Predictions of a model fitted to DFT for materials that may not exist (not first-principles results).

* Pd<sub>13</sub>Te<sub>3</sub>(100) [Fd-3m] on HfGeO<sub>4</sub>(001) [I4<sub>1</sub>/a]: ML-r²SCAN+rVV10 (remark: this method failed a lab check) work of separation W<sub>sep</sub> 0.85 J/m²